Neural-network predictions for real and hypothetical materials (not first-principles results).

a-Se₀.₈₅Te₀.₀₇In₀.₀₄Ge₀.₀₄ by ML-r²SCAN+rVV10 (remark: a learned potential made the glass) -> formation energy per atom 0.01 eV per atom
amorphous boron-carbon-hydrogen (4 at.% B, 76 at.% C and 20 at.% H, 2.367 g/cc) by ML-r²SCAN+rVV10 (remark: a learned potential made the glass) -> formation energy per atom 0.40 eV per atom